Ho$_3$Zn$_4$Sn$_4$ [Immm] by ML-r2SCAN => energy of the lowest plasmon mode 13.6 eV
LiMn$_3$S$_6$ [P-3m1] by ML-r2SCAN+rVV10 => energy of the lowest plasmon mode 17.1 eV
AlPdCuZn [Pmm2] by ML-r2SCAN => energy of the lowest plasmon mode 15.2 eV
Sr$_2$Pt$_4$AuAl$_3$ [P-4m2] by ML-r2SCAN => energy of the lowest plasmon mode 12.5 eV